These calculated values have been blurred a little, so none is exact.

Note on B on Si's site next to a vacancy of N in Si2N2O (Cmc21) (remark: B_Si–v_N can rearrange into a lower defect): metastable transition level above valence band (0/-1) with approximate r²SCAN is about 4.75 eV.
For SnSe on MoS2, approximate r2SCAN+rVV10 with HSE06 band edges gives the electron barrier from the lower sheet into the upper as 0.65 eV.
The metastable transition level above valence band (+2/+1) obtained with approximate HSE for the Sn–O complex (SnGa–ON) in wurtzite gallium mononitride is about 2.83 eV.
The approximate r2SCAN+rVV10 with HSE06 band edges conduction offset (film less substrate) for the F-43m BP(110)/Pnma LaRhO3(100) interface is about 1.1 eV.
The entry for a substitutional Sb impurity (Ge or Si site) at the Si0.5Ge0.5-on-Si(001) interface (sheet concentration of 1.69×10¹⁴ atoms/cm²) (remark: the alloy is an ordered stand-in) records the approximate r²SCAN segregation energy (from the interior of Si0.5Ge0.5) as about -0.07 eV.
Result for a zinc divacancy (VZn–VZn) in monoclinic indium gallium zinc oxide (InGaZnO4) (P2/m, monoclinic, ordered alloy structure) (remark: v_Zn–v_Zn(0) can rearrange into a lower defect; v_Zn–v_Zn can rearrange into a lower defect; the host may rearrange around v_Zn(0)), approximate HSE level, binding energy (positive if they attract) (between neutral defects): 2.0 eV.
Property: binding energy (positive if they attract) (between neutral defects); system: the F–Sn complex (F_i–Sn_In) in monoclinic indium gallium zinc oxide (InGaZnO4) (P2/m, monoclinic, ordered alloy structure) (remark: Sn_In–F_i(0) is lower with its parts further apart; Sn_In–F_i can rearrange into a lower defect; F_i can rearrange into a lower defect); approximate HSE value: 1.78 eV.
Based on approximate r²SCAN, the upper bound on the migration barrier (in all three dimensions) for Au_i migration in orthorhombic hafnium(IV) oxide (HfO2) (Pca21, orthorhombic, polar orthorhombic, q = +3) is estimated at about 3.05 eV.
The predicted binding energy (positive if they attract) (C_O(0) + H_i(+1) → C_O–H_i(+1)) for C on O's site next to interstitial H in HfZrO4 (Pc, an ordered alloy), using approximate PBE0, is about 1.78 eV.
The solute-vacancy binding energy (positive if they attract) that approximate r²SCAN assigns to the vanadium–vacancy pair moving on the Ag sublattice in cubic metallic silver (Ag) (Fm-3m, cubic, fcc) is -0.02 eV.
According to approximate HSE, the transition level above valence band (0/-1) for the S–Ga complex (SO–GaSi) in low quartz (silicon(IV) oxide) equals about 3.57 eV.
For a system consisting of the Ge–C complex (GeSi–CN) in beta-trisilicon tetranitride, the approximate r²SCAN binding energy (positive if they attract) (C_N(-1) + Ge_Si(0) → C_N–Ge_Si(-1)) is 0.10 eV.
As for the P–As complex (PSi–AsSi) in zinc-blende SiGe (ordered alloy structure) (remark: As_Si–P_Si(+1) can rearrange into a lower defect; As_Si–P_Si can rearrange into a lower defect; P_Si(+1) can rearrange into a lower defect), the binding energy (positive if they attract) (between neutral defects) with approximate HSE comes out at -0.47 eV.
In approximate r²SCAN, the lowest energy found relative to the nearest pair (charge +1, 4.87 Å apart) associated with the vacancy–N complex (VO–NO) in bixbyite yttrium sesquioxide is about 0.5 eV.
When C_Ge or C_Si at the Ge/Si0.25Ge0.75(001) heterointerface (sheet concentration of 1.59×10¹⁴ atoms/cm²) (remark: the alloy is an ordered stand-in) is treated with approximate r²SCAN, the segregation energy (from the interior of Ge) is -0.18 eV.
Question: For an In2Se3-oct/PbI2 heterobilayer, what is the electron barrier from the lower sheet into the upper in approximate r2SCAN+rVV10 with HSE06 band edges? Answer: -0.8 eV.
In the approximate PBE0 description of the P–Ge complex (PSi–GeSi) in alpha-quartz silicon(IV) oxide (P3221, trigonal), the binding energy (positive if they attract) (Ge_Si(0) + P_Si(+1) → Ge_Si–P_Si(+1)) is 0.0 eV.
Approximate HSE migration barrier (in all three dimensions) for Cr migration by the interstitial mechanism in ZnTe (F-43m, zinc-blende, charge 0, unpaired electrons: 4) (remark: The search reached its limit of time before it had tried every likely hop, so a lower path is likelier than usual; In r2SCAN, at the highest saddle, a mostly filled level lies 0.15 eV above the host's conduction edge, so with that method's gap the defect may not hold this charge there; The lowest form's or the saddle's largest moves, in the smaller cell and then in HSE06, add up to over 0.8 Å, so HSE06's value is less sure): 0.63 eV.
